Output of a DFT surrogate for materials that may not exist (not first-principles results):

InGaAs (In fraction 0.4375)/Al0.375Ga0.625As0.625P0.375 interface grown on GaAs(001) / ML-HSE06+SOC (remark: this method failed a lab check) / VBO (first layer − the second layer): 0.49 eV
K3Np3HgH3S10 [Pca21] / ML-HSE06 / predicted E_gap: 1.82 eV
gallium niobate [Cmcm, orthorhombic], hydrogen interstitial / ML-r2SCAN with HSE06 band edges (remark: further charges may be stable) / (0/+1) CTL above the VBM: 4.16 eV
MgZn2S3 [Fdd2, orthorhombic], (021) facet / ML-r2SCAN+rVV10 / IP: 6.52 eV
Ca3Mg2PdIr2In [Amm2, orthorhombic], (010) facet / ML-r2SCAN / vacuum work function: 3.09 eV
amorphous indium-silicon-tellurium-selenium (10 at.% In, 16 at.% Si, 59 at.% Te and 15 at.% Se) / ML-r2SCAN+rVV10 (remark: a learned potential made the glass) / formation energy E_f: -0.12 eV/atom
CuIn2O4 [I41/amd, tetragonal] / ML-r2SCAN / CBM effective mass: 2.22 m_0
Ra4BaHf5O15 [R-3m, rhombohedral] / ML-HSE06 / predicted E_gap: 5.21 eV
Dy2HoSi2 [P4/mbm] / ML-r2SCAN / bulk elastic modulus: 83 GPa
NiTe2(0001) (P-3m1)/LiTa3O8(110) (C2/c) / ML-r2SCAN+rVV10 with HSE06 band edges (remark: this method failed a lab check) / Ec − EF at the interface: 0.63 eV
Tl2Co(H2Ta2O7)2·2H2O [P-1, triclinic] / ML-r2SCAN+U+rVV10 (remark: without LO-TO splitting) / highest optical phonon frequency at Γ: 3775 cm⁻¹
a-Al21.6Mg16.1Si4.7O57.7 / ML-r2SCAN (remark: a learned potential made the glass) / predicted bandgap energy with band tails included: 3.89 eV
KNbO3/PbTiO3 on KTa0.25Nb0.75O3(001) / an ML model of a dielectric-dependent hybrid+SOC (remark: this method failed a lab check) / CBO (second layer − the first layer): 0.48 eV
copper(I) dicyanamide [Cmcm, orthorhombic], substitutional nickel impurity at the copper site / ML-DD-RSH-CAM (remark: further charges may be stable) / (0/+1) CTL above the VBM: 2.32 eV
ZrSiS(001) (P4/nmm)/SiO2(001) (I-42d), fit 2 / ML-r2SCAN+rVV10 with HSE06 band edges (remark: this method failed a lab check) / Ec − EF at the interface: 3.04 eV
amorphous Sb18Ga9Se58Te15 / an ML model of a learned potential / dens.: 5.09 g/cc